Estimates for ideal, clean interfaces

Q: What does surrogate r²SCAN+rVV10 give for the MoP(10-11)/ZrRu(100) interface?
A: The work of separation is 4.14 J/m2.

Task: estimate the surrogate r²SCAN+rVV10 result for the ZrRu(100)/CaS(100) interface (remark: this method failed a lab check: work of separation).
Answer: work of separation 1.71 J/m2

Q: What does surrogate r²SCAN+rVV10 give for the Mo2B(101)/rhombohedral LaAlO3(11-20) interface (remark: this method failed a lab check: work of separation)?
A: The work of separation is 2.22 J/m2.

Task: estimate the surrogate r²SCAN+rVV10 result for the Nb4AlC3(0001)/hexagonal GaN(10-10) interface (remark: this method failed a lab check: work of separation).
Answer: work of separation 3.58 J/m2

Task: estimate the surrogate r²SCAN+rVV10 result for Fm-3m Cs2TeCl6(110) on Pm-3m ScF3(110).
Answer: work of separation 0.3 J/m2

Q: What does surrogate r²SCAN+rVV10 give for Pm-3m Po(100) on Pm-3m LiTl(100)?
A: The work of separation is 1.42 J/m2.

Q: What does surrogate r²SCAN+rVV10 give for the Nb2Se(001)/hexagonal CdS(10-10) interface (remark: this method failed a lab check: work of separation)?
A: The work of separation is 0.94 J/m2.

Q: What does surrogate r²SCAN+rVV10 give for CuPd(110) deposited on LiCl(001) (remark: this method failed a lab check: a work of adhesion's change between two substrates)?
A: The work of separation is 0.55 J/m2.

Task: estimate the surrogate r²SCAN+rVV10 result for I41/amd Mo2N(101) on Pm-3m RbAu(110) (remark: this method failed a lab check: work of separation).
Answer: work of separation 1.64 J/m2

Q: What does surrogate r²SCAN+rVV10 give for the MoP(0001)/Nb3Sn(111) interface?
A: The work of separation is 4.38 J/m2.

Task: estimate the surrogate r²SCAN+rVV10 result for the MnBi(10-10)/Cu3Au(110) interface.
Answer: work of separation 1.65 J/m2

Q: What does surrogate r²SCAN+rVV10 give for P63/mcm Hf5Ge3(10-10) on Pnma CaTiO3(001) (remark: this method failed a lab check: work of separation)?
A: The work of separation is 2.63 J/m2.

Task: estimate the surrogate r²SCAN+rVV10 result for the Mg(0001)/In2Ge2O7(110) interface (remark: this method failed a lab check: work of separation).
Answer: work of separation 2.07 J/m2

Task: estimate the surrogate r²SCAN+rVV10 result for the GaSb(110)/LaYO3(100) interface.
Answer: work of separation 1.25 J/m2

Task: estimate the surrogate r²SCAN+rVV10 result for the Ni3N(11-21)/Ho2O2Se(0001) interface (remark: this method failed a lab check: work of separation).
Answer: work of separation 1.45 J/m2

Task: estimate the surrogate r²SCAN+rVV10 result for the TiO(201)/CsCl(110) interface (remark: this method failed a lab check: work of separation).
Answer: work of separation 0.69 J/m2